These calculated values have been blurred a little, so none is exact

When the Si_Hf-Si_Hf pair in hafnon, HfSiO4 is calculated with approximate HSE06, the +1/0 ionization level above the VBM is 1.15 eV.
We ran approximate HSE on a vacant C site neighboring vanadium at the Si position in 4H-silicon carbide and found that its association energy (positive if bound) for vanadium_Si^× + Va_C^•• -> (vanadium_Si-Va_C)^•• is 0.33 eV.
When a complex of Ti substituting for Hf and the H interstitial at nearest-neighbour separation in HfZrO4 (space group Pc) (an ordered alloy) is calculated with approximate HSE06, the transition level below conduction band (0/-2) is 1.23 eV.
When Ti substituting for Al as a nearest neighbour of C on the O sublattice in α-Al2O3 is calculated with approximate HSE06, the energy lowering upon pairing, C_O(-2) + Ti_Al(0) → C_O–Ti_Al(-2) is 0.6 eV.
When a complex of beryllium in place of one gallium atom and interstitial hydrogen in β-Ga2O3 is calculated with approximate HSE06, the transition level above valence band (+1/0) is 0.92 eV.
We ran approximate HSE06 on a lithium atom at an interstitial site beside titanium at a hafnium site in monoclinic HfO2 (space group P21/c) and found that its energy released by the reaction Ti_Hf(-2) + Li_i(+1) → Ti_Hf–Li_i(-1) is 1.37 eV.
When Al on the Mg sublattice as a nearest neighbour of B occupying one Mg site in MgO (space group Fm-3m) is calculated with approximate HSE06 (remark: Al_Mg–B_Mg(-1) has rearranged away from the named sites; Al_Mg–B_Mg can rearrange into a lower defect; some electrons of B_Mg(-2) may be the host's own), the binding energy (positive if they attract) (Al_Mg(+1) + B_Mg(-2) → Al_Mg–B_Mg(-1)) is 1.45 eV.
We ran approximate HSE06 on a nearest-neighbor pair of a Ge atom occupying a Zr site and substitutional Ca on the Zr sublattice in monoclinic ZrO2 (remark: the host may rearrange around Ca_Zr–Ge_Zr(0); the host may rearrange around Ca_Zr(0)) and found that its binding energy in the neutral charge state is 1.19 eV.
When the H_i-H_i complex in α-quartz SiO2 is calculated with approximate HSE06, the neutral-state association energy is 4.47 eV.
We ran approximate HSE06 on a complex of As in place of one C atom and a C vacancy in C (space group Fd-3m) and found that its binding energy (positive if they attract) (As_C(+1) + v_C(-2) → As_C–v_C(-1)) is 10.15 eV.
When the B_Si-C_N pair in orthorhombic Si2N2O is calculated with approximate HSE06 (remark: B_Si–C_N can rearrange into a lower defect), the energy of the -1/-2 transition above the valence band top is 4.05 eV.
When As on the B site paired with a B vacancy in cubic BAs (space group F-43m) is calculated with approximate HSE06, the binding energy (positive if they attract) (As_B(+2) + v_B(-1) → As_B–v_B(+1)) is 1.55 eV.
When a H atom at an interstitial site beside a H atom at an interstitial site in rhombohedral LaAlO3 (space group R-3c) is calculated with approximate HSE06, the reaction energy gain for H_i(-1) + H_i(+1) → H_i–H_i(0) is 2.03 eV.
When the V_O-V_O pair in hexagonal La2O3 is calculated with approximate HSE06, the energy lowering upon pairing, v_O(+1) + v_O(+1) → v_O–v_O(+2) is -0.05 eV.
When the Mg_Sc-Si_Sc complex in bixbyite Sc2O3 is calculated with approximate HSE06, the neutral complex dissociation energy is 4.66 eV.
We ran approximate HSE06 on a V_N vacancy beside P substituting for Si in beta-Si3N4 (space group P63/m) (remark: P_Si–v_N can rearrange into a lower defect) and found that its charge transition level (0/-3) below the conduction band minimum is 1.61 eV.
We ran approximate HSE06 on the Al_Si-N_O pair in zircon (ZrSiO4) (remark: the host may rearrange around Al_Si–N_O(+2)) and found that its (+3/+2) level measured from the valence band maximum is 2.6 eV.
We ran approximate HSE06 on the nearest-neighbour configuration of a vacancy on the Te sublattice and Ag substituting for Cd in zinc-blende CdTe (space group F-43m) and found that its binding energy for Ag_Cd(-1) + v_Te(0) → Ag_Cd–v_Te(-1) is 0.34 eV.
We ran approximate HSE06 on B occupying one Al site adjacent to B on the Al sublattice in 2H-AlN (remark: some electrons of B_Al–B_Al(-2) may be the host's own) and found that its 0/-2 thermodynamic level (from VBM) is 4.4 eV.
When the C_O-Si_In complex in bixbyite In2O3 is calculated with approximate HSE06 (remark: C_O–Si_In(+5) has rearranged away from the named sites; C_O–Si_In(+5) may not be converged; C_O(+6) may not be converged), the binding energy with the Fermi level at mid-gap is 0.51 eV.
When a fluorine atom occupying an oxygen site next to fluorine on the oxygen site in anatase TiO2 is calculated with approximate HSE06, the binding energy when E_F lies at mid-gap is 0.29 eV.
When the As_Ga-In_Ga pair in zinc-blende GaAs (space group F-43m) is calculated with approximate HSE06, the neutral complex dissociation energy is 0 eV.
We ran approximate HSE06 on the P_Ge-Sn_Ge complex in SiGe, ordered as zinc blende (the real alloy is random) (remark: P_Ge–Sn_Ge(+1) can rearrange into a lower defect; Sn_Ge(0) can rearrange into a lower defect) and found that its charge-conserving binding energy for P_Ge(+1) + Sn_Ge(0) → P_Ge–Sn_Ge(+1) is -0.24 eV.
When interstitial Ni atoms in charge state +1 in zinc-blende ZnSe (unpaired electrons: 1) is calculated with approximate r2SCAN (remark: The search reached its limit of time before it had tried every likely hop, so a lower path is likelier than usual), the migration barrier (in all three dimensions) is 0.47 eV.
When the nearest-neighbour configuration of C at a site normally held by N and an interstitial Li atom in hexagonal GaN is calculated with approximate HSE06 (remark: the host may rearrange around C_N(+3)), the binding energy at E_F = the valence band's top is -0.3 eV.
When Ag atom at an interstitial site in charge state +1 in Cu2O (cuprite) is calculated with approximate r2SCAN (remark: The lowest form's or the saddle's largest moves, in the smaller cell and then in HSE06, add up to over 0.8 Å, so HSE06's value is less sure), the hopping barrier for long-range diffusion (in all three dimensions) is 0.56 eV.
When the interstitial Pd atom with charge 0 in Si (diamond-cubic) is calculated with approximate r2SCAN, the migration energy (in all three dimensions) is 0.32 eV.
When an Y atom occupying a Ca site paired with a V_Ca vacancy in CaF2 (space group Fm-3m) is calculated with approximate HSE06 (remark: the host may rearrange around v_Ca(0)), the neutral complex dissociation energy is 7.77 eV.
When a N atom occupying a P site beside Cd replacing a Ga atom in 3C-GaP is calculated with approximate HSE06, the binding energy with the Fermi level at mid-gap is 0.36 eV.